CuAlSe2(110) [I-42d] covered by Mg3NF3(100) [Pm-3m] / ML-r2SCAN+rVV10 (remark: this method failed a lab check) / interfacial work of separation: 0.69 J m-2
Sr3HfCrBiHO11 [C2/c] / ML-r2SCAN+U and HSE06 / static dielectric constant: 20.9